README: all listed values are machine-learned estimates of what the stated method would give and should not be cited as calculations or measurements. Some random noise has been added.

[ML-predicted r²SCAN+rVV10] The work of separation (relaxed, with the impurity staying on whichever surface gives the lower energy) for the interface between CuZn(110) and Zr-terminated Zr2SnC(0001) containing 13.3 atoms of F per square nanometre (remark: this method has passed no lab check, and failed one on pairs that react) is about 0.57 J/m².
For Nb on Ge's site next to interstitial Cl in diamond-cubic Ge (Fd-3m), the pairing energy for neutral pair from neutral constituents (positive = bound) at the ML-predicted HSE06 level of theory is 1.92 eV.
The value we adopt for the ML-predicted HSE06 neutral-interstitial binding energy of the complex formed when the Zn interstitial joins a monovacancy with two Te substituted in its first shell in diamond-cubic Ge is about 3.1 eV.
Within the ML-predicted r²SCAN approximation, the interfacial work of separation (both surfaces relaxed, impurity retained by the one that binds it more strongly) for the Os(0001)-on-Ta2C(01-12) interface carrying 1/3 ML of H (remark: not checked against measurements) takes the value about 2.66 J/m².
Note that the ML-predicted r²SCAN segregation energy per dopant atom for substitutional Mg on the Si site at the Si(100) face beneath a layer of Sc2Pt (remark: an idealized interface) is -3.4 eV.
The predicted relaxed work of separation (cost per unit area of detaching the film, with the impurity on the more favourable face) for the Cu(111)/LaScO3(100) interface with a sheet density of 1.3e15 F atoms per cm² (remark: this method failed a lab check: a work of adhesion's change between two substrates), using ML-predicted r²SCAN+rVV10, is about 1.8 J/m².
